Estimates, from a fitted model

ML-estimated Debye temperature [K]:
V2Te3PbO15 = 333
LaP2Rh2 = 356
Ni2MnSi = 351
Sn1.87Bi0.13Pt = 199
Y0.94Ce0.06MnSn = 276
RbHf9Fe2As5 = 266
Dy2O2(SeO4) = 396
Mg0.9Li0.1 = 403
Cr1.24Fe0.76As = 357
Mn2Si3C = 648
TaInCo = 298
TaCu = 301
SrGa0.3Al0.7Ge = 278
Ta0.67Zr0.33 = 182
RbTaB2O6 = 362
Cr2SnTe = 241
HoGePt (No. 189) = 270
BaSbS = 199
TaNb3Ge = 297
NaGa2Co = 293
YAu0.62Ge1.38 = 281
Fe(BS2)2 = 429
SrRh1.86As1.94P0.06 (No. 139) = 234
BaZn13 = 338